Estimates, from a fitted model

# ML-estimated highest optical phonon frequency [wavenumbers]
Co2 Na2 O12 S3 = 1200
H6 Na2 Si1 = 2000
C2 Cs2 Ge2 Pd1 Y2 = 810
Pb(TeO3)2 = 770
Sr4Sm6NbGa3O20 = 730
Ba2 O3 = 710
Al7 Gd3 Mn1 = 340
titanium diphosphide (TiP$_2$) = 450
Cs3Rb2NaS3 = 210
Ta5 Te4 = 210
Al23 Ca4 = 360
Ag3 Ce1 O3 = 510
Eu3 Gd4 H9 O15 = 2000
Ca1 Cd7 O12 = 690
Ca1 Mn1 O6 Tl2 = 650
I4 N14 S3 Zr2 = 1700
Mg$_{0.16}$Fe$_{0.84}$Sb$_2$P$_{0.31}$O$_4$ = 870
Si$_3$Ge$_{0.94}$Sn$_{0.06}$ = 500
Fe1.091Al1.908N0.08O3.92 = 820
Ca1 Ge3 O9 Sn1 = 920
Ca1 Ni1 O6 Pt2 = 670
K4 O3 = 550
F4 O1 Rb1 V1 = 1000
Br2 Cu1 H4 O4 Pb2 = 3100
YbTiO3 = 630
S11 Si9 Tl2 (R$\bar{3}$, No. 148) = 610
Ca1 Cs2 O8 Se2 = 920
lithium tetrachloroaurate (LiAuCl$_4$) = 430
lithium thiocyanate (LiSCN) = 2100
K1 Ni1 O4 V1 = 900
H1 Mn1 O5 Se1 = 1900
S1 Sb1 = 300